Estimates from a network trained on simulations for possibly hypothetical materials (not first-principles results)

According to ML-r2SCAN+rVV10, MnY2Se2Cl3 (P-1, No. 2) has an estimated least direct gap of 0.98 eV.
At the ML-DFT (r2SCAN) level, BaCu10Sb4 (C2/m, No. 12) shows a net magnetic moment of 0.000 μB/atom.
At the ML-r2SCAN+rVV10 level, Cs2NaScCl6 (Fm-3m, No. 225) shows a cohesive energy with spin-orbit coupling of 3.93 eV/atom.
According to ML-r2SCAN+U, RaVSiO5 (C2/c, No. 15) has a distance to the next valence band of its spin of 0.013 eV.
According to ML-DFT (r2SCAN), Y8Sc4Al3Zn3Si6 (I4mm, No. 107) has a highest plasma frequency of 1.90 eV.
At the ML-DFT (r2SCAN) level, Pr2WO6 (C2/c) (at 300 K) shows a lattice thermal conductivity in 100 nm grains of 2.25 W/(m K).
According to ML-r2SCAN+rVV10, Ca2As2O7 (Pnn2, No. 34) has a volume of 13.4 Å³/atom.
According to ML-DFT (r2SCAN), Ga2SiO5 (P1, No. 1) has a r2SCAN gap without the coupling of 4.02 eV.
At the ML-DFT (r2SCAN) level, Sr3Bi2O6 (I4/mmm) shows an electron polaron binding of 116 meV.
According to ML-r2SCAN+rVV10 shifted to the HSE06 gap, Ba7H14I2O3 (Pmn21, No. 31) has an onset of direct absorption at 1 per μm of 4.49 eV.
At the ML-r2SCAN+U level, Tl3CoCu2As4O14 (P212121, No. 19) shows a magnon bandwidth of 12.2 meV.
At the ML-DFT (r2SCAN) level, Be2PtSiN4 (I-4, No. 82) shows an estimated gap slope with log volume of 0.36 eV.